Estimates for ideal, clean interfaces

Q: What does estimated r2SCAN+rVV10 give for D03 Fe$_{3}$Al(110)/monoclinic Ta$_{2}$Te$_{3}$(20$\bar{1}$)?
A: The interface separation energy is 1 J/m².

Q: What does estimated r2SCAN+rVV10 give for Cmcm Hf3AlN(021) on Pm-3m TlBr(110) (remark: this method failed a lab check: work of separation)?
A: The interface separation energy is 1.2 J/m².

Task: estimate the estimated r2SCAN+rVV10 result for cubic Cu$_{3}$TaS$_{4}$(110)/cubic Y$_{2}$O$_{3}$(110).
Answer: interface separation energy 1 J/m²

Task: estimate the estimated r2SCAN+rVV10 result for cubic Si(100)/tetragonal BaWO$_{4}$(001).
Answer: interface separation energy 0.8 J/m²